Within ML-r²SCAN with HSE06 band edges, a Cr3Ge contact to α-Ga2O3(0001) (remark: this method failed a lab check) is found to have an electron barrier height of 1.0 eV. an IrSi contact to 6H-SiC(000-1) was studied in ML-r²SCAN with HSE06 band edges (remark: this method failed a lab check), where its electron barrier height equals 1.4 eV. a Zr5Si3 contact to AlN(0001) was studied in ML-r²SCAN with HSE06 band edges (remark: this method failed a lab check), where its electron barrier height equals 2.1 eV. a Cd contact to ZnO(0001) was studied in ML-r²SCAN with HSE06 band edges (remark: this method failed a lab check), where its electron barrier height equals -0.3 eV. Within ML-r²SCAN with HSE06 band edges, an YGa2 contact to 6H-SiC(0001) (remark: this method failed a lab check) is found to have an electron barrier height of 1.0 eV. Within ML-r²SCAN with HSE06 band edges, a VRh3 contact to GaP(001) (remark: this method failed a lab check) is found to have an electron barrier height of 1.2 eV. Within ML-r²SCAN with HSE06 band edges, NiAs2 on AlGaN2(000-1) (remark: this method failed a lab check) is found to have an electron barrier height of 2.3 eV. Within ML-r²SCAN with HSE06 band edges, a Gd3Si5 contact to CdS(10-10) (remark: this method failed a lab check; 4f levels left out) is found to have an electron barrier height of -0.1 eV. Within ML-r²SCAN with HSE06 band edges, a ScNi2 contact to AlGaN2(10-10) (remark: this method failed a lab check) is found to have an electron barrier height of 2.0 eV. Within ML-r²SCAN with HSE06 band edges, a TaCr2 contact to β-Ga2O3(100) (remark: this method failed a lab check) is found to have an electron barrier height of 0.3 eV. Within ML-r²SCAN with HSE06 band edges, Ca2In on β-Ga2O3(-201) (remark: this method failed a lab check) is found to have an electron barrier height of -0.2 eV. Within ML-r²SCAN with HSE06 band edges, a RuZn3 contact to Ga2AsSb(001) (remark: this method failed a lab check) is found to have an electron barrier height of 0.1 eV. an ErS contact to Ge(001) was studied in ML-r²SCAN with HSE06 band edges (remark: this method failed a lab check; 4f levels left out), where its electron barrier height equals 0.6 eV. Within ML-r²SCAN with HSE06 band edges, a MgIn contact to O-terminated diamond(111) (remark: this method failed a lab check) is found to have an electron barrier height of 4.4 eV. a VPd2 contact to InGaP2(001) was studied in ML-r²SCAN with HSE06 band edges (remark: this method failed a lab check), where its electron barrier height equals 0.9 eV. Within ML-r²SCAN with HSE06 band edges, a HfSn contact to H-terminated diamond(001) (remark: this method failed a lab check) is found to have an electron barrier height of 4.9 eV. Within ML-r²SCAN with HSE06 band edges, a Zr3Ga2 contact to Ge(110) (remark: this method failed a lab check) is found to have an electron barrier height of 0.5 eV. Within ML-r²SCAN with HSE06 band edges, a NbH2 contact to InAlAs2(001) (remark: this method failed a lab check) is found to have an electron barrier height of 0.5 eV. Within ML-r²SCAN with HSE06 band edges, a GdB6 contact to AlGaN2(0001) (remark: this method failed a lab check; 4f levels left out) is found to have an electron barrier height of 0.6 eV. NbPt2 on diamond(111) was studied in ML-r²SCAN with HSE06 band edges (remark: this method failed a lab check), where its electron barrier height equals 4.2 eV. a TaPd3 contact to ZnS(001) was studied in ML-r²SCAN with HSE06 band edges (remark: this method failed a lab check), where its electron barrier height equals 1.3 eV. a WB2 contact to Si(001) was studied in ML-r²SCAN with HSE06 band edges (remark: this method failed a lab check), where its electron barrier height equals 0.5 eV. Within ML-r²SCAN with HSE06 band edges, a LuSi contact to GaAs(001) (remark: this method failed a lab check) is found to have an electron barrier height of 0.4 eV. RhTe2 on Cd2SeTe(001) was studied in ML-r²SCAN with HSE06 band edges (remark: this method failed a lab check), where its electron barrier height equals 0.4 eV. an YB2 contact to Ge(001) was studied in ML-r²SCAN with HSE06 band edges (remark: this method failed a lab check), where its electron barrier height equals 0.4 eV. YRh on InAlP2(001) was studied in ML-r²SCAN with HSE06 band edges (remark: this method failed a lab check), where its electron barrier height equals 0.8 eV. Within ML-r²SCAN with HSE06 band edges, an Y2C contact to AlGaN2(0001) (remark: this method failed a lab check) is found to have an electron barrier height of 1.0 eV. Within ML-r²SCAN with HSE06 band edges, a Nb3Ir contact to β-Ga2O3(100) (remark: this method failed a lab check) is found to have an electron barrier height of 0.3 eV. a CuS contact to GaP(110) was studied in ML-r²SCAN with HSE06 band edges (remark: this method failed a lab check), where its electron barrier height equals 1.3 eV. an YRh contact to In2AsP(110) was studied in ML-r²SCAN with HSE06 band edges (remark: this method failed a lab check), where its electron barrier height equals -0.2 eV. Within ML-r²SCAN with HSE06 band edges, NbPtSi on AlGaN2(0001) (remark: this method failed a lab check) is found to have an electron barrier height of 1.7 eV. Within ML-r²SCAN with HSE06 band edges, Ni2In on c-BN(110) (remark: this method failed a lab check) is found to have an electron barrier height of 2.7 eV.